formula  space group  system  theory  remark  result
Bi4TaO8Cl  P4/mmm  -  ML-r2SCAN and HSE06  -  high-frequency dielectric constant 5.34
Na6GeS3O11  Pc  -  ML-r2SCAN meta-GGA  -  high-frequency dielectric constant 2.48
a-Zn0.69Si0.13In0.11Sn0.07O1.25  -  -  ML-r2SCAN meta-GGA  a learned potential made the glass  total dielectric constant (electronic + ionic) 12.1
barium gold antimonide (BaAu2Sb2)  P2_1/m  (011) surface  ML-RPBE  -  H adsorption energy (RPBE) 0.16 eV
Na (110)/B-type pentoxide-structured Ta2O5 (110)  -  -  ML-r2SCAN+rVV10  this method failed a lab check  work of interfacial separation per unit area 1.17 J/m²
amorphous SiO2/HfO2 stack with an oxide layer whose cations are 50% lithium and 50% thorium  -  -  ML-r2SCAN meta-GGA  a learned potential made the glass; this method failed a lab check; the HfO2 is largely crystalline  threshold-voltage change (ΔV_TH) -0.705 V
TiSi2 (001) [Fddd] contact on LiCl (100)  -  -  ML-r2SCAN+rVV10 with HSE06 band edges  this method failed a lab check  Φ_Bn 3.23 eV
cerium lutetium uranium oxide (Ce2Lu2UO10)  P3  (10-10) surface  ML-r2SCAN meta-GGA  -  ionization energy 6.59 eV
barium nickel antimonide (BaNi3Sb2)  C2/m  -  ML-DFT-LDA  -  predicted bandgap energy 0.00 eV
two-layer TaIrSe4 slab  -  -  ML-r2SCAN+rVV10  this method failed a lab check  separation work 0.340 J/m²
monolayer WSSe (Se side down) supported on Ta (110)  -  -  ML-r2SCAN+rVV10  -  rigid work of separation 1.40 J/m²
YSGG (Y3Sc2Ga3O12)  Pmn2_1  -  ML-rev-vdW-DF2  -  E_form -3.13 eV per atom